Estimates, from a fitted model

For each compound: ML-estimated melting point [K]; ML-estimated coefficient of thermal conductivity [W m⁻¹ K⁻¹]
I2O7 (C2/c) | 480 5.6
MoCl4 | 560 3.1
C4Ti2BSe3 | 1300 9
Ho3Sb3MoP2 | 1700 8
TbRb3I6 | 930 0.51
Fe0.05Sr0.95Cd | 950 17
CoPrC2 | 1900 6.0
B18H10Se2 | 760 7.1
CdGd3I11 | 860 0.46
TlRbBr4 | 570 0.44
ZrCo2Sb | 1800 17
tetragonal CdEu2O4 (I4/mmm, tetragonal) | 2000 4.0
Ho3I | 1700 5.2
SrSbO4 | 1700 2.7
K3Sn3C3Se3N7 | 650 1.6
Ba4P3 | 1600 0.9